Machine-learning estimates, not calculations

crystal & symmetry & system & method & result \\
\hline
bulk 2H-MoS2 & - & Sn on the Mo site beside substitutional I on the S sublattice & ML-predicted HSE06 & E_B (neutral) 1.74 eV \\
4H-SiC & - & Si_C-Cr_i complex & ML-estimated HSE06 & binding energy with the Fermi level at the conduction band's bottom 0.42 eV \\
α-Al2O3 & - & Si at a site normally held by Al with an interstitial N atom as its nearest neighbour & ML-estimated HSE06 & binding energy evaluated at mid-gap 0.87 eV \\
wurtzite ZnO & P63mc & Ga on Zn's site next to Ti on Zn's site & estimated HSE06 & pair binding energy at total charge +3 -0.91 eV \\